# A fitted model's guesses for possibly hypothetical materials

[ML-r2SCAN with HSE06 band edges] ScPt/N-terminated diamond (110) interface (remark: this method failed a lab check): n-type Schottky barrier height = 2.57 eV
[ML-r2SCAN with HSE06 band edges] YZn3 on ZnSe(001) (remark: this method failed a lab check): n-type Schottky barrier height = 0.65 eV
[ML-r2SCAN with HSE06 band edges] PdAs2/diamond (111) interface (remark: this method failed a lab check): n-type Schottky barrier height = 4.05 eV
[ML-r2SCAN with HSE06 band edges] ZrNi3/diamond (111) interface (remark: this method failed a lab check): n-type Schottky barrier height = 4.25 eV
[ML-r2SCAN with HSE06 band edges] YAg/4H-SiC (000-1) interface (remark: this method failed a lab check): n-type Schottky barrier height = 2.04 eV
[ML-r2SCAN with HSE06 band edges] ScNi/AlGaSb2 (001) interface (remark: this method failed a lab check): n-type Schottky barrier height = 0.24 eV
[ML-r2SCAN with HSE06 band edges] TaNi2Ga on Si(111), with segregated Ga (remark: this method failed a lab check): n-type Schottky barrier height = 0.52 eV
[ML-r2SCAN with HSE06 band edges] ZrC/Si (001) interface (remark: this method failed a lab check): n-type Schottky barrier height = 0.34 eV